Machine-learning estimates, not calculations

We ran surrogate hybrid DFT (HSE06) on a N atom occupying an O lattice site adjacent to a vanadium interstitial in bixbyite In2O3 (Ia-3, No. 206) and found that its pairing energy for N_{O}³⁺ + vanadium_{i}³⁺ → (N_{O}–vanadium_{i})⁶⁺ (energy released on pairing) is -2.2 eV.
We ran ML-predicted hybrid DFT (HSE06) on a Cu atom occupying an In lattice site adjacent to a K atom occupying an In lattice site in zinc-blende InP and found that its pairing energy for Cu_{In}²⁻ + K_{In}⁻ → (Cu_{In}–K_{In})³⁻ (energy released on pairing) is 0.03 eV.
When Sb on a lattice site adjacent to a Na interstitial in diamond cubic Si is calculated with ML-predicted hybrid DFT (HSE06), the pairing energy for Sb_{Si}⁺ + Na_{i}⁺ + 2 e⁻ → (Sb_{Si}–Na_{i})⁰ (energy released on pairing) is -0.05 eV.
When a Mn interstitial adjacent to a Zn self-interstitial in zincite (ZnO) is calculated with ML-estimated hybrid DFT (HSE06), the pairing energy for Mn_{i}⁰ + Zn_{i}²⁺ + e⁻ → (Mn_{i}–Zn_{i})⁺ (energy released on pairing) is 0.95 eV.
When Ca on Ga's site next to interstitial Cr in wurtzite GaN (P63mc) is calculated with ML-predicted hybrid DFT (HSE06), the pairing energy for Fermi energy at the conduction band edge (energy released on pairing) is 0.51 eV.
When C on O's site next to Zr on Sn's site in rutile SnO2 (P42/mnm) is calculated with surrogate hybrid DFT (HSE06), the pairing energy for C_{O}⁻ + Zr_{Sn}⁰ → (C_{O}–Zr_{Sn})⁻ (energy released on pairing) is -0.41 eV.
We ran estimated hybrid DFT (HSE06) on B on Ga's site next to interstitial Be in zinc-blende GaAs (F-43m) and found that its pairing energy for B_{Ga}⁰ + Be_{i}⁰ → (B_{Ga}–Be_{i})⁰ (energy released on pairing) is 0.67 eV.
When a W atom occupying an Al lattice site adjacent to a vacancy on the N sublattice in wurtzite AlN is calculated with ML-predicted hybrid DFT (HSE06), the pairing energy for W_{Al}⁻ + V_{N}⁻ → (W_{Al}–V_{N})²⁻ (energy released on pairing) is 3.34 eV.